Rough figures, taken from calculations and perturbed at random.

For a system consisting of a complex of substitutional Pt and substitutional Zn in diamond cubic Si, the approximate hybrid DFT (HSE06) binding energy of the complex for neutral pair from neutral constituents (positive if bound) is about 1.7 eV.
In the approximate hybrid DFT (HSE06) description of a complex of substitutional Ga and substitutional S in diamond cubic Si (No. 227), the binding energy of the complex for neutral pair from neutral constituents (positive if bound) is about 1.1 eV.
With exchange and correlation described by approximate hybrid DFT (HSE06), the binding energy of the complex for neutral pair from neutral constituents (positive if bound) for a complex of a substitutional C impurity at the As site and a B-site vacancy in cubic BAs (No. 216) is 0.97 eV.
This section concerns Cd on Ga's site next to Mg on Ga's site in zinc-blende GaP (F-43m), whose binding energy of the complex for neutral pair from neutral constituents (positive if bound) in approximate hybrid DFT (HSE06) is about 0.09 eV.
The table lists the approximate hybrid DFT (HSE06) binding energy of the complex for neutral pair from neutral constituents (positive if bound) for a complex of a substitutional Al impurity at the La site and a substitutional Ge impurity at the La site in A-type La2O3 as about 1.0 eV.
In this work, the binding energy of the complex for neutral pair from neutral constituents (positive if bound) for a complex of a substitutional W impurity at the Hf site and a substitutional Y impurity at the Hf site in ordered Hf0.5Zr0.5O2 (No. 7, an ordered alloy) at the approximate hybrid DFT (HSE06) level is about 2.97 eV.
Density functional theory with approximate hybrid DFT (HSE06) puts the binding energy of the complex for neutral pair from neutral constituents (positive if bound) for a complex of a substitutional O impurity at the P site and a substitutional Si impurity at the Ga site in zinc blende GaP (No. 216) at 1.4 eV.
If you need the binding energy of the complex for neutral pair from neutral constituents (positive if bound) for a complex of a substitutional As impurity at the Si site and a substitutional As impurity at the Si site in low quartz (SiO2) (remark: the host may rearrange around As_Si–As_Si(0)), approximate hybrid DFT (HSE06) gives about 1.87 eV.
Turning to a complex of a substitutional Zn impurity at the In site and a substitutional Zr impurity at the In site in c-In2O3, the approximate hybrid DFT (HSE06) binding energy of the complex for neutral pair from neutral constituents (positive if bound) amounts to about 2.45 eV.
Using approximate hybrid DFT (HSE06), we find that the binding energy of the complex for neutral pair from neutral constituents (positive if bound) for F on S's site next to Nb on Mo's site in 2H-MoS2 (P63/mmc) is about 1.08 eV.
The binding energy of the complex for neutral pair from neutral constituents (positive if bound) that approximate hybrid DFT (HSE06) assigns to a complex of substitutional Al and an interstitial C atom in diamond cubic Si (remark: Al_Si–C_i can rearrange into a lower defect) is 1.7 eV.
If you need the binding energy of the complex for neutral pair from neutral constituents (positive if bound) for a complex of the O self-interstitial and the O self-interstitial in monoclinic Ga2O3, approximate hybrid DFT (HSE06) gives -0.23 eV.
For Zr on Hf's site next to Zr on Hf's site in HfO2 (Pca21), the approximate hybrid DFT (HSE06) binding energy of the complex for neutral pair from neutral constituents (positive if bound) is about 0.09 eV.
Question: For a complex of a substitutional Sb impurity at the Sn site and an interstitial H atom in rutile SnO2, what is the binding energy of the complex for neutral pair from neutral constituents (positive if bound) in approximate hybrid DFT (HSE06)? Answer: -0.3 eV.
The binding energy of the complex for neutral pair from neutral constituents (positive if bound) that approximate hybrid DFT (HSE06) assigns to a complex of a substitutional Ta impurity at the W site and a Se-site vacancy in 2H-WSe2 is about 0.36 eV.
